Surrogate-model predictions

When the Au_Si-Co_i complex in diamond cubic Si (space group Fd-3m) is calculated with ML-estimated HSE06, the binding energy of the neutral pair is 1.45 eV. We ran surrogate r2SCAN on As migration by the interstitial mechanism in GeO2 (space group P42/mnm) (rutile, charge -1) and found that its activation energy for migration is 0.96 eV. When As_O bound to a nearest-neighbour O vacancy with charge +1 in β-Ga2O3 is calculated with ML-predicted HSE06, the rate-limiting migration barrier is 2.48 eV. When a complex of substitutional Cl on the N sublattice and a Ti_Al substitution in wurtzite AlN (space group P63mc) is calculated with estimated HSE06 (remark: shallow levels aren't counted), the transition level above valence band (+1/0) is 5.1 eV. When W on the Zr sublattice directly beside Hf on the Zr sublattice in monoclinic ZrO2 (space group P21/c) is calculated with ML-predicted HSE06 (remark: shallow levels aren't counted), the transition level for 0/-1 relative to the VBM is 4.83 eV. We ran surrogate HSE06 on an interstitial Ni atom paired with C at a site normally held by O at nearest-neighbour distance in bixbyite Y2O3 and found that its neutral binding energy is 1.64 eV. When the first-neighbour pair formed by the Al-on-Ge substitution and one In atom in place of a host Ge atom in germanium is calculated with ML-predicted HSE06, the charge-neutral pair binding energy is -0.12 eV. We ran ML-predicted HSE06 on Ga on Si's site next to Sn on Si's site in α-quartz SiO2 and found that its fixed-charge binding energy for Ga_Si(0) + Sn_Si(0) → Ga_Si–Sn_Si(0) is 0.15 eV. When a fluorine atom at an interstitial site beside a hafnium atom occupying a gallium site in α-GaN is calculated with ML-predicted HSE06, the binding energy (Fermi level at the conduction band's bottom) is 1.03 eV. We ran ML-HSE06 on mobile interstitial I carrying total charge +1 in Si3N4 (space group P63/m) (β-phase) and found that its rate-limiting migration barrier is 0.26 eV. When a sodium interstitial beside interstitial sodium in Hf0.5Zr0.5O2 in hafnia's polar orthorhombic form, with Hf and Zr in alternate (001) planes is calculated with ML-predicted HSE06, the neutral-state association energy is 0.5 eV. When a complex of the F interstitial and Cd on the Si sublattice at nearest-neighbour separation in 4H-SiC (space group P63mc) is calculated with surrogate HSE06 (remark: shallow levels aren't counted), the -2/-3 transition level relative to the CBM (downward) is 1.14 eV. We ran estimated r2SCAN on Si(i) with charge +4 in ZnTe (space group F-43m) (zinc-blende) and found that its long-range migration barrier is 1.38 eV. When the Bi interstitial, q = +5 in In2O3 (bixbyite) is calculated with ML-HSE06, the energy barrier for diffusion (excluding formation) is 1.89 eV. We ran estimated HSE06 on substitutional carbon on the fluorine sublattice beside substitutional silver on the calcium sublattice in fluorite CaF2 (remark: shallow levels aren't counted) and found that its -2/-3 level relative to the VBM is 7.14 eV. When As substituting for O adjacent to Cl at a site normally held by O in wurtzite BeO (space group P63mc) is calculated with ML-HSE06, the binding energy (attraction positive) for As_O(-1) + Cl_O(+1) → As_O–Cl_O(0) is 1.03 eV.